formula	symmetry	method	product of resistivity and electron mean free path along the most favourable axis [×10⁻¹⁶ Ω m²]
CrNiRh6	P4/mmm	ML-DFT (r2SCAN)	5.86